LuAl3O6 in R3; ML-r2SCAN+U; average electron effective mass 0.38 m_0
Mg30ZnTiO32 in P4/mmm, tetragonal; ML-r2SCAN+U; average electron effective mass 0.37 m_0
AgWF6 in Fm-3m, cubic; ML-DFT (r2SCAN); average electron effective mass 7.9 m_0
Na2InAlSn4 in P2_1, monoclinic; ML-DFT (r2SCAN); average electron effective mass 0.255 m_0
Zn2TeSe in I-42d, tetragonal; ML-r2SCAN+rVV10; average electron effective mass 0.126 m_0
CrVO2(OH)2 in Pm; ML-r2SCAN+rVV10; average electron effective mass 3.9 m_0
SrZnOSe in Pca2_1, orthorhombic; ML-DFT (r2SCAN); average electron effective mass 0.254 m_0
Ca2CuF8 in C2/m, monoclinic; ML-DFT (r2SCAN); average electron effective mass 10.4 m_0
LiAlO2 (lithium aluminum oxide) in P6_3/mmc, hexagonal; ML-DFT (r2SCAN); average electron effective mass 0.52 m_0
AgBr in P-421m, carriers: electrons; ML-HSE06 with spin-orbit coupling where it matters, over all directions; average electron effective mass 0.264 m_0
NaAlSn3NO7F7 in C2/c, monoclinic; ML-DFT (r2SCAN); average electron effective mass 0.84 m_0
CsBaB5O9 in P21/c; ML-DFT (r2SCAN); average electron effective mass 0.60 m_0
SnSbO2Br in Cmcm, orthorhombic; ML-DFT (r2SCAN); average electron effective mass 0.41 m_0
La(ClO4)3 in P6_3/m, hexagonal; ML-DFT (r2SCAN); average electron effective mass 20.1 m_0
Na6InSb2ClO8 in P-1, triclinic; ML-r2SCAN+rVV10; average electron effective mass 1.04 m_0
Cs2Li2PaTe4 in C2/m; ML-r2SCAN+rVV10; average electron effective mass 8.0 m_0
MgBr2·6H2O in P321, trigonal; ML-r2SCAN+rVV10; average electron effective mass 0.42 m_0
K3AlSe3 in P2_1/c, monoclinic; ML-r2SCAN+rVV10; average electron effective mass 0.31 m_0
Gd2BiAsO6 in Cmc21; ML-DFT (r2SCAN); average electron effective mass 1.17 m_0
Na4MgTeO6 in C2, monoclinic; ML-DFT (r2SCAN); average electron effective mass 0.46 m_0
Mg2NbO(P2O7) in P1, triclinic; ML-r2SCAN+U; average electron effective mass 9.6 m_0
C25H30Ag2B2F8N10O2 in P1, triclinic; ML-r2SCAN+rVV10; average electron effective mass 6.7 m_0
Sr6Y12Ti3S12O20 in P4/mmm, tetragonal; ML-DFT (r2SCAN); average electron effective mass 1.25 m_0
RbSn3O(PO4)(P2O7)2 in Cm, monoclinic; ML-DFT (r2SCAN); average electron effective mass 0.59 m_0